{"formula": "ReCu2Cl6", "sg": "C2/c, no. 15", "xc": "ML-DFT-r2SCAN", "K_0 [GPa]": 17.6}
{"formula": "Si2Bi3SbMo2Pt4", "sg": "P4/mmm, no. 123", "xc": "ML-DFT-r2SCAN", "bare plasma frequency ω_pl [eV]": 3.72}
{"formula": "Sr2Cu2As3", "sg": "P63/mmc", "xc": "ML-DFT-r2SCAN", "estimated band gap E_g [eV]": 0.00}
{"formula": "Eu4SeBr2F4", "sg": "Pmc21, no. 26", "case": "europium interstitial migration, ion charge: 2, path: the easiest", "xc": "ML-r²SCAN+rVV10 on a learned potential's paths", "migration energy barrier [eV]": 1.76}